ML estimates for real and hypothetical materials (not calculations)

When trigonal Te (10-10) grown on hexagonal GaS (0001) is calculated with ML-r2SCAN+rVV10 with HSE06 band edges, the barrier height for holes going from the film to the substrate is 1.46 eV.
When cubic ZnS (110) grown on rhombohedral NaScO₂ (10-11) is calculated with ML-r2SCAN+rVV10 with HSE06 band edges, the barrier height for holes going from the film to the substrate is 0.99 eV.